Surrogate-model predictions for known or invented materials (not first-principles results)

compound, functional, remark, density (d) [g/cm^3]
amorphous Pd60Hf20Si12Zr8 oxide, ML-r²SCAN+rVV10, a learned potential made the glass, 6.3